Estimated by a model fitted to DFT

## MgGeN₂ (100) (Pna2₁) on top of GaN (101̄0) (P6₃mc)
ML-predicted r2SCAN+rVV10 results
separation work: 4.04 J/m^2

## Hf₅Ge₃ (0001) (P6₃/mcm) on top of Ac (111) (Fm3̄m)
ML-predicted r2SCAN+rVV10 results
separation work: 2.21 J/m^2

## WN (101̄0) (P6̄m2) on top of HfTe₂ (0001) (P3̄m1)
ML-predicted r2SCAN+rVV10 results
separation work: 0.49 J/m^2

## Fm-3m Pt(100) on P-1 Nb2Se9(001)
ML-predicted r2SCAN+rVV10 results
remark: this method failed a lab check: work of separation
separation work: 1.84 J/m^2

## Os (0001) (P6₃/mmc) on top of ZrTe (101̄0) (P6̄m2)
ML-predicted r2SCAN+rVV10 results
separation work: 1.78 J/m^2

## Fm-3m Au(110) on Fd-3m LaNi2(110)
ML-predicted r2SCAN+rVV10 results
separation work: 3.3 J/m^2

## P63/mmc Nd(0001) on P-6m2 WC(10-10)
ML-predicted r2SCAN+rVV10 results
separation work: 3.71 J/m^2

## Hf (101̄1) (P6₃/mmc) on top of SrBi₂O₄ (100) (C2/m)
ML-predicted r2SCAN+rVV10 results
remark: this method failed a lab check: work of separation
separation work: 2.02 J/m^2

## I4/m Nb5Te4(100) on Fm-3m Co2FeAl(111)
ML-predicted r2SCAN+rVV10 results
separation work: 1.97 J/m^2

## Li₂CeN₂ (0001) (P3̄m1) on top of CaTiO₃ (100) (Pnma)
ML-predicted r2SCAN+rVV10 results
separation work: 0.97 J/m^2

## Ba₂MgWO₆ (111) (Fm3̄m) on top of CaPtF₆ (011̄2) (R3̄)
ML-predicted r2SCAN+rVV10 results
separation work: 0.85 J/m^2

## ScS (100) (Fm3̄m) on top of ZrSi₂ (010) (Cmcm)
ML-predicted r2SCAN+rVV10 results
separation work: 2.98 J/m^2

## SrY₂O₄ (001) (Pnma) on top of Ga₂AsP (100) (P4̄m2) [zincblende (110)]
ML-predicted r2SCAN+rVV10 results
separation work: 0.85 J/m^2

## Fm-3m Cu(100) on P-421c Pd4Se(100)
ML-predicted r2SCAN+rVV10 results
separation work: 3.59 J/m^2

## Sr₂GeSe₄ (010) (Ama2) on top of GeTe (110) (Fm3̄m)
ML-predicted r2SCAN+rVV10 results
separation work: 0.48 J/m^2

## P-43m Cu3VS4(110) on I41/amd TiO2(101)
ML-predicted r2SCAN+rVV10 results
separation work: 0.68 J/m^2